Estimates from a network trained on simulations for possibly hypothetical materials:

ML-r2SCAN meta-GGA predicts that As₄Cr [C2/c] has an intraband plasma frequency of 2.13 eV.
ML-r2SCAN meta-GGA predicts that the (100) surface of BaIn2Sn2 [P4/nmm] has a work function of 3.62 eV.
ML-r2SCAN meta-GGA predicts that the Ge₂₄PdTa₁₁ (1 1 -1) surface [C2] has a specific surface energy of 1.35 J/m².
ML-DD-r2SCANH with spin-orbit coupling predicts that TaVO5 [Pnma] has an estimated Eg of 4.40 eV.
ML-r2SCAN meta-GGA predicts that Bi₂Mn₃O₂Sc₃ [Cmcm] has an estimated Eg of 0.00 eV.
ML-r2SCAN with HSE06 band edges predicts that Ti2N on 3C-SiC(001) (remark: this method failed a lab check) has a φBn of 0.37 eV.
ML-r2SCAN+rVV10 predicts that Mo₂NPt₄Se₇ [P1] has a formation energy of -0.42 eV/atom.
ML-r2SCAN+rVV10 gives C₇H₁₃N₁₃O₅ [P-1] a CBM effective mass of 14.2 mₑ.
ML-r2SCAN+rVV10 gives GeS₈Si₃ [P-4] a formation energy of -0.62 eV/atom.
ML-r2SCAN+rVV10 gives orthorhombic perovskite BaTiO₃(100) on a Sr₂Si(100) substrate (remark: this method failed a lab check) an ideal work of separation of 1.91 J/m².
ML-r2SCAN meta-GGA gives the Np₂S₁₃Zn₃Zr₃ (1 0 0) surface [P2₁/m] an ionization energy of 5.88 eV.
ML-HSE06 hybrid DFT predicts that STl₂ [P6₃/mmc] has an estimated Eg of 0.49 eV.